## Ni3Sn4Pb2O13 (Pccm, orthorhombic)
ML-r2SCANh results
optical permittivity ε_opt: 4.69